Estimated by a model fitted to DFT

We ran ML-estimated HSE06 on substitutional In on the Hf site adjacent to substitutional Li on the Hf site in monoclinic hafnium oxide (remark: shallow levels aren't counted) and found that its E(2-/4-) - E_VBM is 2.13 eV. When substitutional Be on the Zr site adjacent to substitutional Ca on the Zr site in monoclinic zirconia (P2₁/c) is calculated with surrogate HSE06 (remark: shallow levels aren't counted), the E(-/2-) - E_VBM is 1.42 eV.